Estimated by a model fitted to DFT

At the ML-HSE06 level, a pair made of a Na interstitial defect and Mg-site B in MgO (Fm-3m, No. 225) shows a binding energy (positive if they attract) (B_Mg(-2) + Na_i(+1) + e⁻ → B_Mg–Na_i(-2)) of 1.92 eV.

According to surrogate HSE06, a pair made of a Cl interstitial defect and Ga-site Li in β-Ga2O3 has a binding energy (positive if they attract) (Li_Ga(0) + Cl_i(+1) → Li_Ga–Cl_i(+1)) of 1.72 eV.

According to ML-predicted HSE06, Ge on Al's site next to In on Al's site in alpha-Al2O3 (R-3c) has a binding energy (positive if they attract) (Ge_Al(-1) + In_Al(-2) → Ge_Al–In_Al(-3)) of 0.3 eV.

At the surrogate HSE06 level, a pair made of a H interstitial defect and N-site S in β-Si3N4 (P6_3/m, No. 176) shows a binding energy (positive if they attract) (S_N(+1) + H_i(-1) → S_N–H_i(0)) of 1.5 eV.

At the ML-HSE06 level, a pair made of a Fe interstitial defect and O-site N in rutile SnO2 (P4_2/mnm, No. 136) shows a binding energy (positive if they attract) (Fermi level at mid-gap) of 0.82 eV.

At the estimated HSE06 level, Ba on Si's site next to interstitial Li in α-quartz SiO2 (P3221) shows a binding energy (positive if they attract) (between neutral defects) of 7.04 eV.

At the surrogate HSE06 level, a pair made of a Zn self-interstitial and In on the Zn site in InGaZnO4 (P2/m, No. 10) (long-range-ordered alloy) shows a binding energy (positive if they attract) (In_Zn(+1) + Zn_i(0) → In_Zn–Zn_i(+1)) of 0.26 eV.

At the estimated HSE06 level, a pair made of a Ni interstitial defect and a substitutional B impurity in cubic diamond (C) shows a binding energy (positive if they attract) (B_C(-1) + Ni_i(+1) → B_C–Ni_i(0)) of 1.58 eV.

According to estimated HSE06, a pair made of Ge-site P and Ge-site As in hexagonal GeO2 has a binding energy (positive if they attract) (As_Ge(+1) + P_Ge(+1) → As_Ge–P_Ge(+2)) of -0.76 eV.

According to estimated HSE06, a pair made of a Na interstitial defect and Ga-site Cd in wurtzite GaN (P6_3mc, No. 186) has a binding energy (positive if they attract) (between neutral defects) of 3.36 eV.

According to ML-predicted HSE06, a pair made of a Li interstitial defect and a substitutional O impurity in diamond cubic Si has a binding energy (positive if they attract) (Fermi level at the conduction band's bottom) of 1.47 eV.

According to ML-estimated HSE06, a pair made of a substitutional Ni impurity and a substitutional In impurity in diamond-cubic Ge has a binding energy (positive if they attract) (Fermi level at the conduction band's bottom) of -0.41 eV.